These calculated values have been blurred a little, so none is exact.

The table lists the approximate r²SCAN complex binding energy ((Hf_Al-Mg_Al)^{-1} from Hf_Al^{0} + Mg_Al^{-1}, > 0 is attractive) for the Hf_Al-Mg_Al associate in aluminum nitride (AlN) as about -0.10 eV.
The entry for B on Al's site next to Li on Al's site in wurtzite AlN (P63mc) records the approximate HSE06 complex binding energy (EF = Ev + Eg/2, > 0 is attractive) as about 0.05 eV.
The approximate r²SCAN data give the solute energy difference (germanium interior minus silicon interior) for Be_Ge or Be_Si at the Ge/Si(110) interface (1.59 x 10^14 cm^-2) as about -1.45 eV.
Density functional theory with approximate r2SCAN+rVV10 with HSE06 band edges puts the p-type barrier height for palladium diarsenide (110) on boron arsenide (110) (remark: this method failed a lab check: a barrier's change between two metals on one substrate) at about 0.02 eV.
For N on O's site in monoclinic ZrO2 (P21/c), approximate PBE0 gives the metastable triple donor level (+3/+2) above Ev as about 1.13 eV.
If approximate HSE06 is used for P on N's site next to Sc on Ga's site in wurtzite GaN (P63mc), the resulting complex binding energy (EF = Ev + Eg/2, > 0 is attractive) is about -0.51 eV.
